Machine-learning estimates for known or invented materials (not simulated directly):

| Compound | Method | Remark | Volumetric mass density [g cm⁻³] |
|---|---|---|---|
| a-Ge13Sb57Te10Se20 | ML-r²SCAN+rVV10 | a learned potential made the glass | 5.75 |
| amorphous Ga4Ge4Te92 | ML-r²SCAN+rVV10 | a learned potential made the glass | 5.65 |
| amorphous Sb46Ga18Se36 | ML-r²SCAN+rVV10 | a learned potential made the glass | 5.49 |
| amorphous 56HfO2·33SiO2·11ZnO | ML-r²SCAN+rVV10 | a learned potential made the glass | 6.67 |